compound, symmetry, system, theory, conduction-band effective mass [mₑ]
monoclinic ordered Sr₂Ti₀.₅Hf₂.₅O₈, Cm, carriers: electrons, "ML-HSE06 with spin-orbit coupling where it matters, over all directions", 3.2
triclinic BrC₂CuI₆, P1̄, -, ML-r²SCAN+rVV10, 1.35
tetragonal As₅O₁₂Y₃, P4₂2₁2, -, ML-r2SCAN meta-GGA, 2.32
triclinic C₁₂H₂₄I₆O₆S₄, P1̄, -, ML-r²SCAN+rVV10, 3.4